Calculated results with some random noise added

| Crystal | Symmetry | System | Theory | Remark | Result |
|---|---|---|---|---|---|
| monoclinic HfO2 | P21/c | Ca on Hf's site next to Ta on Hf's site | approximate HSE06 | the host may rearrange around Ca_Hf–Ta_Hf(+1) | transition level below conduction band (+1/-1) 4.64 eV |
| HfZrO4 | Pc | carbon replacing an oxygen atom next to a hydrogen interstitial, an ordered alloy | approximate HSE06 | the host may rearrange around C_O–H_i(+7); C_O–H_i(+7) may not be converged | depth of the +7/+5 level below the CBM 3.61 eV |
| diamond cubic Si | - | Ge on Si's site next to Se on Si's site | approximate HSE06 | - | ε(+2/+1) measured down from the conduction band edge 0.74 eV |
| 4H-SiC | P63mc | Sc_Si-O_i complex | approximate HSE06 | - | E_C − ε(-1/-3) 0.09 eV |
| C | Fd-3m | sulfur replacing a carbon atom paired with a silicon atom occupying a carbon site | approximate HSE06 | - | +2/+1 thermodynamic level below the CBM 2.72 eV |
| monoclinic ZrO2 | - | F at an interstitial site in the first coordination shell of substitutional Hf on the Zr site | approximate HSE06 | Hf_Zr–F_i(+1) can rearrange into a lower defect; Hf_Zr–F_i can rearrange into a lower defect | E_C − ε(+1/0) 4.46 eV |
| rock-salt MgO | - | nearest-neighbour configuration of one H atom in an interstitial position and the O vacancy | approximate HSE06 | the atom fills the vacancy | +3/+1 transition level relative to the CBM (downward) 5.65 eV |
| bulk 2H-MoS2 | - | F substituting for S and a vacancy left by a missing Mo atom side by side | approximate HSE06 | - | transition level below conduction band (-1/-2) 0.85 eV |
| hexagonal La2O3 | - | V_O defect adjacent to N substituting for O | approximate HSE06 | a level of N_O–v_O may be missing | transition level below conduction band (0/-1) 0.74 eV |